Formula & Space group & System & Theory & Remark & Result \\
\hline
Ca5SiGeP6 & Pbam & Ge on P's site & ML-r2SCAN+rVV10 with HSE06 band edges & further charges may be stable & transition level above valence band (0/-1) 0.58 eV \\
amorphous Ge34Sb17As40S9 & - & - & ML-r2SCAN+rVV10 & a learned potential made the glass & formation energy 0.08 eV/atom \\
a-S-Sb-Ge (20 at.% Sb and 15 at.% Ge, balance S) & - & - & ML-r2SCAN+D3 & a learned potential made the glass & formation energy -0.24 eV/atom \\
Y$_6$Rh$_5$Ga & Immm, no. 71 & - & ML-DFT-PBEsol & - & bulk modulus 110 GPa \\